| compound | functional | remark | electron barrier height [eV] |
|---|---|---|---|
| Zr3Cu4Si2 contact to Si(001), with In segregated at the interface | ML-r2SCAN with HSE06 band edges | this method failed a lab check | 0.31 |
| ZrTe3 contact to AlGaN2(0001) | ML-r2SCAN with HSE06 band edges | this method failed a lab check | 1.08 |
| ZrPt3 contact to c-BN(001) | ML-r2SCAN with HSE06 band edges | this method failed a lab check | 3.56 |
| ZrNi contact to ZnO(000-1) | ML-r2SCAN with HSE06 band edges | this method failed a lab check | -0.09 |
| Mg2Au contact to 4H-SiC(000-1) | ML-r2SCAN with HSE06 band edges | this method failed a lab check | 1.46 |
| Pt2Sn3 on CdZnTe2(001) | ML-r2SCAN with HSE06 band edges | this method failed a lab check | 0.71 |
| Fe3Pt contact to Si(110), with Ti segregated at the interface | ML-r2SCAN with HSE06 band edges | this method failed a lab check | 0.54 |
| VPd2 contact to 6H-SiC(0001) | ML-r2SCAN with HSE06 band edges | this method failed a lab check | 1.29 |
| NbB2 on AlSb(110) | ML-r2SCAN with HSE06 band edges | this method failed a lab check | 0.80 |
| IrSn2 contact to 6H-SiC(000-1) | ML-r2SCAN with HSE06 band edges | this method failed a lab check | 1.24 |
| SnP3 on 6H-SiC(000-1) | ML-r2SCAN with HSE06 band edges | this method failed a lab check | 0.61 |
| MoNi4 contact to CdZnTe2(110) | ML-r2SCAN with HSE06 band edges | this method failed a lab check | 0.46 |
| RhSn2 contact to CdTe(110) | ML-r2SCAN with HSE06 band edges | this method failed a lab check | 0.28 |
| Nb5Te4 contact to Ga2AsP(001) | ML-r2SCAN with HSE06 band edges | this method failed a lab check | 1.14 |
| IrSn2 contact to AlN(000-1) | ML-r2SCAN with HSE06 band edges | this method failed a lab check | 3.21 |
| CaAl2 contact to c-BN(110) | ML-r2SCAN with HSE06 band edges | this method failed a lab check | 2.25 |